ML-r²SCAN+rVV10 predicts that monolayer TiS3 contacted by RuAl(110) has an unrelaxed work of adhesion of 3.2 J/m2.

ML-r²SCAN+rVV10 gives amorphous Sn0.5Mg0.26Ga0.18Zn0.06Ox (remark: a learned potential made the glass) a ΔE_f of -2.0 eV atom⁻¹.

ML-DFT-r2SCAN gives rhombohedral O6SbYZn2 (space group R3, rhombohedral) (at 300 kelvin) a lattice thermal conductivity κ_pure of isotopically pure material of 3.2 W m-1 K-1.

ML-RPBE gives the (11-21) surface of ZrCuAl (space group P-62m) a RPBE adsorption energy of CO of -1.9 eV.

ML-DFT-r2SCAN gives orthorhombic B8ReTiY2 (space group Pbam, orthorhombic) a compression modulus of 219 GPa.

ML-r²SCAN+rVV10 predicts that the Ti(0001)/Mo-ended Mo2B(001) interface (remark: this method failed a lab check) has a W_sep of 5.2 J/m2.

ML-r²SCAN+rVV10 gives C4F4N6 (space group Fdd2) an electron effective mass m* of 8 m_0.

ML-r²SCAN with HSE06 band edges predicts that Li on Mg's site in MgIn2S4 (space group Fd-3m) (in the growth that favours it most) (remark: further charges may be stable) has a formation energy with the Fermi level at midgap of 0.4 eV.